ML estimates for known or invented materials (not calculations):

When P63/mmc Ti2AlN(0001) on F-43m CdS(100) is calculated with ML-r2SCAN+rVV10 with HSE06 band edges (remark: this method failed a lab check), the Schottky barrier height for electrons is 0.43 eV. We ran ML-r2SCAN+rVV10 with HSE06 band edges on rhombohedral Sr$_{3}$P$_{2}$O$_{8}$ (0001) with an orthorhombic HfSi (001) overlayer (remark: this method failed a lab check) and found that its Schottky barrier height for electrons is 2.99 eV. When Cmcm Zr3AlN(010) on Cmc21 SrBi2Ta2O9(110) is calculated with ML-r2SCAN+rVV10 with HSE06 band edges (remark: this method failed a lab check), the Schottky barrier height for electrons is 0.27 eV. When P63/mmc Ti2AlC(0001) on R-3c ScBO3(10-14) is calculated with ML-r2SCAN+rVV10 with HSE06 band edges (remark: this method failed a lab check), the Schottky barrier height for electrons is 1.24 eV. We ran ML-r2SCAN+rVV10 with HSE06 band edges on monoclinic As$_{2}$Se$_{3}$ (010) with a cubic Cu (110) overlayer (remark: this method failed a lab check) and found that its Schottky barrier height for electrons is 1.09 eV. We ran ML-r2SCAN+rVV10 with HSE06 band edges on trigonal CaZn$_{2}$P$_{2}$ (0001) with a cubic PdGa (100) overlayer, lattice match 2 (remark: this method failed a lab check) and found that its Schottky barrier height for electrons is 1.06 eV. We ran ML-r2SCAN+rVV10 with HSE06 band edges on cubic CsBr (110) with a hexagonal TaGe$_{2}$ (10$\bar{1}$0) overlayer (remark: this method failed a lab check) and found that its Schottky barrier height for electrons is 1.86 eV. When rhombohedral Sb$_{2}$TeSe$_{2}$ (0001) with a cubic Rh$_{2}$P (111) overlayer is calculated with ML-r2SCAN+rVV10 with HSE06 band edges (remark: this method failed a lab check), the Schottky barrier height for electrons is -0.12 eV. When cubic LiCl (100) with a cubic ZrW$_{2}$ (100) overlayer is calculated with ML-r2SCAN+rVV10 with HSE06 band edges (remark: this method failed a lab check), the Schottky barrier height for electrons is 3.02 eV. When rhombohedral KNdTe$_{2}$ (10$\bar{1}$4) with a hexagonal Cr$_{2}$AlC (0001) overlayer, lattice match 2 is calculated with ML-r2SCAN+rVV10 with HSE06 band edges (remark: this method failed a lab check; 4f levels left out), the Schottky barrier height for electrons is 0.22 eV. When P63/mmc WB2(0001) on R-3m BaNiF6(11-20) is calculated with ML-r2SCAN+rVV10 with HSE06 band edges (remark: this method failed a lab check), the Schottky barrier height for electrons is 0.54 eV. When cubic GaP (110) with a tetragonal In (101) overlayer is calculated with ML-r2SCAN+rVV10 with HSE06 band edges (remark: this method failed a lab check), the Schottky barrier height for electrons is 1.39 eV. We ran ML-r2SCAN+rVV10 with HSE06 band edges on rhombohedral CuInO$_{2}$ (01$\bar{1}$2) with a tetragonal Nb$_{3}$Si$_{2}$ (110) overlayer (remark: this method failed a lab check) and found that its Schottky barrier height for electrons is 0.23 eV. We ran ML-r2SCAN+rVV10 with HSE06 band edges on rhombohedral Zn$_{2}$SiO$_{4}$ (21$\bar{3}$1) with a cubic ScAl$_{3}$ (111) overlayer, lattice match 3 (remark: this method failed a lab check) and found that its Schottky barrier height for electrons is 0.96 eV. When tetragonal MnF$_{2}$ (101) with a monoclinic MoTe$_{2}$ (001) overlayer is calculated with ML-r2SCAN+rVV10 with HSE06 band edges (remark: this method failed a lab check), the Schottky barrier height for electrons is 2.74 eV. When Fm-3m ZrN(100) on Pnma BaSi2O5(100) is calculated with ML-r2SCAN+rVV10 with HSE06 band edges (remark: this method failed a lab check), the Schottky barrier height for electrons is 0.76 eV. When Pa-3 CuS2(100) on P212121 Ag2SiO3(011) is calculated with ML-r2SCAN+rVV10 with HSE06 band edges (remark: this method failed a lab check), the Schottky barrier height for electrons is 1.16 eV. When Pm-3m VTc(100) on C2/c VS4(010) is calculated with ML-r2SCAN+rVV10 with HSE06 band edges (remark: this method failed a lab check), the Schottky barrier height for electrons is 1.01 eV. We ran ML-r2SCAN+rVV10 with HSE06 band edges on Pm-3m TmTl(110) on P3221 SiO2(01-11) (remark: this method failed a lab check; 4f levels left out) and found that its Schottky barrier height for electrons is 2.68 eV. When P63/mmc PdTe(10-10) on C2/m Lu2Si2O7(110) is calculated with ML-r2SCAN+rVV10 with HSE06 band edges (remark: this method failed a lab check), the Schottky barrier height for electrons is 3.53 eV. We ran ML-r2SCAN+rVV10 with HSE06 band edges on orthorhombic BeAl$_{2}$O$_{4}$ (100) with a cubic Mo (100) overlayer (remark: this method failed a lab check) and found that its Schottky barrier height for electrons is 4.15 eV. We ran ML-r2SCAN+rVV10 with HSE06 band edges on rhombohedral Fe$_{2}$O$_{3}$ (0001) with a hexagonal Ho (0001) overlayer (remark: this method failed a lab check; 4f levels left out) and found that its Schottky barrier height for electrons is 0.94 eV. When Pnnm Pd2B(101) on Fm-3m KBr(110) is calculated with ML-r2SCAN+rVV10 with HSE06 band edges (remark: this method failed a lab check), the Schottky barrier height for electrons is 2.47 eV. We ran ML-r2SCAN+rVV10 with HSE06 band edges on I4/mmm TaNi2(001) on P63/mmc CuScO2(11-20), fit 2 (remark: this method failed a lab check) and found that its Schottky barrier height for electrons is 1.80 eV.